Machine-learning estimates, not calculations

ML-estimated r2SCAN+rVV10 gives the LaPt2 (111)/GdGaO3 (110) interface (remark: this method failed a lab check: work of separation) an interface separation energy of 2.49 J/m2.
ML-estimated r2SCAN+rVV10 gives an Ag (001)/MgTiO3 (10−14) stack (remark: this method failed a lab check: a work of adhesion's change between two substrates) a work of interfacial separation per unit area of 0.73 J/m2.
ML-estimated r2SCAN+rVV10 gives the ThIr5 (10-10)/TiAl3 (001) interface an interface separation energy of 4.77 J/m2.
ML-estimated r2SCAN+rVV10 gives the SrTl (111)/Fe (100) interface an interface separation energy of 1.92 J/m2.
ML-estimated r2SCAN+rVV10 gives I4/mcm Ta2B(101) on Pnma ThS2(001) (remark: this method failed a lab check: work of separation) an interface separation energy of 2.32 J/m2.
ML-estimated r2SCAN+rVV10 predicts that the LuRh2 (100)/Ir2Si (010) interface has an interface separation energy of 4.14 J/m2.
ML-estimated r2SCAN+rVV10 predicts that the Co2Si (001)/ferroelectric orthorhombic HfO2 (210) interface (remark: this method failed a lab check: work of separation) has an interface separation energy of 1.48 J/m2.
ML-estimated r2SCAN+rVV10 gives the t-ZrO2 (001)/Y3GaO6 (110) interface an interface separation energy of 1.5 J/m2.